Estimates, from a fitted model

Columns: ML-estimated bandgap [electron volts]; ML-estimated volume per atom V₀ [Å³]
La<sub>3</sub>AlCuSe<sub>7</sub> | 2.05 25
BeAs<sub>2</sub>Sn (I-42d) | 1.20 22
Li3Be2ZnSb2P | 1.34 16.9
K<sub>2</sub>NaPS<sub>4</sub> | 3.63 25
KCr<sub>4</sub>FeO<sub>8</sub> | 1.89 11.3
Mg0.22Ni0.78O | 3.89 9.2
Sr0.9Ca0.1Ba2O4 | 3.30 18.5
Cl<sub>5</sub>Hg<sub>2</sub>K | 3.86 28
RbDy<sub>0.06</sub>Er<sub>1.94</sub>AsS<sub>7</sub> | 2.43 25
LiNb<sub>0.18</sub>V<sub>0.82</sub>O<sub>3</sub> | 2.93 11.9
FeBiS<sub>3</sub>O<sub>9</sub> | 2.61 13.9
RbGa(ClO<sub>3</sub>)<sub>4</sub> | 6.81 15.6
BiC3F5MgSr | 3.43 15.8
KC<sub>4</sub>O<sub>3</sub>N<sub>2</sub>H<sub>4</sub>Cl<sub>0.25</sub>Br<sub>0.75</sub> | 3.58 12.9
YHgAsS | 1.12 24
Cu2ZnSnS2.3Se1.7 | 1.29 21
Zn<sub>2</sub>PdO<sub>2</sub>Cl<sub>2</sub> | 1.99 16.9
K<sub>3</sub>NaSi<sub>3</sub>S<sub>8</sub> | 3.74 25
Cl<sub>3</sub>O | 3.18 24
Ge<sub>0.23</sub>TePb<sub>0.77</sub> | 0.31 32
Li3HWO4 | 4.09 9.9
BiSnB0.99Ge0.01S4 | 1.74 23
CuGa<sub>0.97</sub>Sn<sub>0.03</sub>S<sub>2</sub> | 2.39 18.9
MgAs<sub>2</sub>S<sub>4</sub> | 2.20 23
GaN0.95As0.05 | 2.78 11.9
Zn<sub>0.29</sub>Cd<sub>2.71</sub>P<sub>2</sub> | 0.79 23
HfNF | 3.33 12.2
CrCd0.3Ba0.7O4 | 2.35 15.3
RbErZnTe<sub>3</sub> | 1.76 34
CsCdErSe<sub>3</sub> | 2.53 31
SnCr2O3F2 | 2.14 12.3
Rb<sub>6</sub>CoTe<sub>4</sub> | 1.85 42